# Predictions of a model fitted to DFT for possibly hypothetical materials

We ran ML-DFT-HSE06 on LiAl3SiSb2 in P3m1 and found that its estimated band gap is 0.80 eV.

When a (10-10)-oriented surface of CeNiPuO6 in P-31c (from the bulk band edges) is calculated with ML-r2SCAN+U, the ionization potential is 6.16 eV.

We ran ML-DFT-r2SCAN on RbSbMoO6 in Imma and found that its estimated band gap is 2.44 eV.

When IrMgCuAu in F-43m is calculated with ML-DFT-PBEsol, the shear modulus is 54 GPa.